Machine-learning estimates, not calculations

Compound	Method	Remark	Work of separation [J/m2]
RbLuSe2(10-14) (R-3m) on a K3OI(110) (Pm-3m) substrate	ML-predicted r2SCAN+rVV10	-	0.3
Nb(110)/Sr-terminated SrVO3(001)	ML-predicted r2SCAN+rVV10	this method has passed no lab check, and failed one on pairs that react	1.8
Ru(10-11) (P6_3/mmc) on a Co2AlSi2(01-11) (P-3m1) substrate	ML-predicted r2SCAN+rVV10	-	4.7
W(111) (Pm-3n) on a PrMg2(111) (Fd-3m) substrate	ML-predicted r2SCAN+rVV10	-	3.5